Rough figures, taken from calculations and perturbed at random.

In the case of S on O's site next to interstitial Li in β-Ga2O3 (C2/m), the transition level above valence band (+3/+1) from approximate r2SCAN meta-GGA is about 0.37 eV.
Approximate HSE06 hybrid DFT predicts the transition level below conduction band (+3/0) for B on C's site next to Sc on Si's site in 4H-SiC (P63mc) (remark: B_C–Sc_Si(+3) can rearrange into a lower defect; B_C–Sc_Si(+3) has rearranged away from the named sites; B_C–Sc_Si can rearrange into a lower defect) to be 2.3 eV.
The predicted valence offset (film less substrate) for P-3m1 CaMg2Sb2(0001) on P63/mmc K3Bi(0001), using approximate r²SCAN+rVV10 with HSE06 band edges, is about -0.28 eV.
The approximate HSE06 with spin–orbit coupling value of the electron barrier from the first layer into the second for MgSe0.875Te0.125/CdSe on a (110) Hg0.4375Cd0.5625Se substrate is -1.18 eV.
The segregation energy (from the interior of Ge) that approximate HSE06 hybrid DFT assigns to substitutional Mg on the Ge site at the GaAs/Ge(110) interface (1.46·10¹⁴ at./cm²) is about -0.4 eV.
The approximate HSE06 hybrid DFT prediction for the top of the highest hop in which the guest moves of Y migration by the vacancy mechanism in SnO2 (P42/mnm, rutile, on Sn's site, paired with a vacancy of Sn, charge -5) (remark: r2SCAN's barrier changed by -0.40 eV from the smaller supercell to the larger, so it may not be converged in the cell's size; The guest and the vacancy have formal charges of one sign, so they may repel, and be kept together only by the definition) is 2.20 eV.
For an O_i-C_Al pair in sapphire (Al2O3) (remark: the host may rearrange around C_Al–O_i(+3)), the binding energy (positive if they attract) (C_Al(+2) + O_i(+1) → C_Al–O_i(+3)) at the approximate r2SCAN meta-GGA level of theory is about 1.14 eV.
When C migration by the vacancy mechanism in AlN (P63mc, wurtzite, on N's site, paired with a vacancy of N, charge 0) is treated with approximate HSE06 hybrid DFT, the top of the highest hop in which the guest moves is about 4.39 eV.
Q: What is the approximate r2SCAN meta-GGA segregation energy at the deepest site for Au in Rh at 600 K? A: about -0.72 eV.
Method: approximate r²SCAN+rVV10 with HSE06 band edges; property: conduction offset (film less substrate); structure: a GaP(110)/LaN(100) stack; value: about 1.3 eV.
The migration barrier (along [0 1 0]) for Ag migration by the interstitial mechanism in Al2O3 (C2/m, θ-phase, charge +1) (remark: The lowest form's or the saddle's largest moves, in the smaller cell and then in HSE06, add up to over 0.8 Å, so HSE06's value is less sure), according to approximate HSE06 hybrid DFT, is 0.22 eV.
This section concerns a Sn_Ga-N_O pair in InGaZnO4 (P2/m, modeled as an ordered alloy), whose lowest energy found relative to the nearest pair (charge 0, 3.79 Å apart) in approximate r2SCAN meta-GGA is 0.48 eV.
With the approximate r2SCAN meta-GGA functional, the transition level above valence band (+1/0) for B on C's site next to interstitial H in 3C-SiC (F-43m) works out to about 0.25 eV.
The approximate PBE0 binding energy (positive if they attract) (v_La(-3) + H_i(+1) → v_La–H_i(-2)) for a H_i-V_La pair in rhombohedral LaAlO3 is about 2.09 eV.
Modelling Mo Σ7(123) GB + V_Mo (loose site) + V_Mo (tight site) with approximate r²SCAN (Ansatz, relaxing), one finds that the segregation energy per defect is -3.3 eV.
Method: approximate HSE06 hybrid DFT; property: binding energy (positive if they attract) (between neutral defects); structure: a Mg_In-Cd_In pair in zincblende InP (F-43m) (remark: the host may rearrange around Cd_In–Mg_In(0)); value: -0.16 eV.
Entry for a Σ9(114) CSL boundary in W with O inserted interstitially at site 1: approximate r²SCAN (Ansatz, on a learned potential's structure, mesh ang: 24) segregation energy per defect = about -2.65 eV.
